Estimates, from a fitted model

# ML-estimated band gap [eV]; ML-estimated Knoop hardness [GPa]; ML-estimated bulk modulus K [GPa]; ML-estimated Debye temperature Θ_D [K]; ML-estimated volume per atom [Å³ per atom]
tetragonal Nb₀.₀₅Bi₀.₉₅BrO (P4/nmm): 2.53, 1.24, 41, 167, 21
Rb2Co3S4: 1.24, 2.26, 31, 229, 23
AlZnAsS: 2.50, 4.20, 75, 352, 21
BaBe3HgSnS7: 2.71, 2.95, 47, 281, 21
Mn₂Se₃O₈: 3.87, 2.41, 42, 294, 14.6
KGaSn2S6: 2.65, 2.21, 25, 220, 26
zinc ruthenium selenide (ZnRu₂Se₄): 0.63, 4.18, 100, 243, 19.5
GeBi₂S₄: 0.96, 1.29, 39, 205, 24
sodium yttrium telluride (NaYTe₂): 2.29, 1.36, 31, 206, 31
barium indium tin oxide (Ba₆In₂SnO₁₁): 3.33, 5.4, 90, 306, 17.2
ZnCr₂Se₂.₈S₁.₂: 1.41, 3.86, 80, 295, 19.8
LuSeCl: 3.24, 2.09, 32, 192, 27
sodium bismuth sulfide (Na₃BiS₄): 1.98, 1.05, 25, 210, 23
Ca₃Ho₂(PS₄)₄: 2.97, 2.45, 41, 282, 23
cobalt nickel titanium oxide (Co₀.₇Ni₀.₃TiO₃): 2.20, 7.4, 180, 572, 10.3
Ba₈Al₁₀N₁₂O₄₁: 3.73, 2.58, 45, 325, 14.1
cesium tin selenide (CsSnSe₃): 1.84, 0.84, 13, 127, 35
indium gallium telluride (In₀.₇Ga₀.₃Te₀.₉₉): 0.44, 1.18, 27, 171, 30
Ca₂MnGe₂S₆O: 3.10, 2.58, 49, 287, 22
P21/c CaGeSe2: 1.48, 1.98, 44, 250, 25
BaLi2PbS4: 2.19, 1.91, 36, 239, 24
Pnnm Ba3Pr2As4: 0.66, 2.77, 46, 216, 32
Y4Ti(PO)4: 0.49, 8.0, 120, 420, 16.2
aluminum indium nitride (Al₀.₇In₀.₃N): 3.69, 13.1, 180, 661, 11.7
cesium titanium sulfide (Cs₂Ti₃S₆): 0.84, 2.44, 35, 242, 25
CsTi₀.₆S₁.₄O₆: 3.48, 3.35, 29, 309, 15.9
SbPO0.01S3.99: 2.30, 0.88, 19, 204, 24
V₀.₈In₀.₂SeO₃F: 2.41, 4.55, 37, 316, 13.6
SbSeI₀.₉Br₀.₁: 1.65, 0.68, 21, 138, 31
Cs2Cu3Hg8H8O16: 2.29, 2.43, 40, 183, 14.3
BaLi₄Ca₂Si₂N₆: 3.46, 7.5, 90, 559, 12.2
Na₁.₉₆Ag₀.₀₄SrGeS₄: 3.67, 2.05, 35, 279, 23